Rough figures, taken from calculations and perturbed at random.

In approximate r2SCAN+rVV10 with HSE06 band edges, the conduction band offset E_c(LiTaO3) − E_c(CaCd2Sb2) associated with a rhombohedral LiTaO3 (11-20)/trigonal CaCd2Sb2 (10-11) heterostructure is 0.0 eV.
Approximate r2SCAN+rVV10 with HSE06 band edges | a tetragonal BaAl2Te4 (100)/hexagonal CdSe (10-10) heterostructure | conduction band offset E_c(BaAl2Te4) − E_c(CdSe) | 0.5 eV
Checked the approximate r2SCAN+rVV10 with HSE06 band edges conduction band offset E_c(Ge) − E_c(Ca3BiN) for a cubic Ge (110)/cubic Ca3BiN (110) heterostructure and got 0.10 eV.
We report the approximate r2SCAN+rVV10 with HSE06 band edges conduction band offset E_c(GaAs) − E_c(PbTiO3) for F-43m GaAs(100) on P4mm PbTiO3(100) as -0.16 eV.
Modelling a cubic BAs (110)/rhombohedral AlF3 (01-12) heterostructure with approximate r2SCAN+rVV10 with HSE06 band edges, one finds that the conduction band offset E_c(BAs) − E_c(AlF3) is -1.50 eV.
In approximate r2SCAN+rVV10 with HSE06 band edges, the conduction band offset E_c(BaSe) − E_c(Rb2CaH4) associated with a cubic BaSe (100)/tetragonal Rb2CaH4 (001) heterostructure is -0.48 eV.
For the conduction band offset E_c(Li3PO4) − E_c(AlInN2) for a γ-Li3PO4 (101)/orthorhombic AlInN2 (010) [wurtzite (10-10)] heterostructure, the approximate r2SCAN+rVV10 with HSE06 band edges value is 3.36 eV.
System: a tetragonal AgGaSe2 (101)/β-SiB3 (100) heterostructure; functional: approximate r2SCAN+rVV10 with HSE06 band edges; conduction band offset E_c(AgGaSe2) − E_c(SiB3): about -0.36 eV.
Evaluating the conduction band offset E_c(TiO2) − E_c(SrMoO4) for a TiO2 (112) (I41/amd)/tetragonal SrMoO4 (001) heterostructure with approximate r2SCAN+rVV10 with HSE06 band edges gives about -0.6 eV.
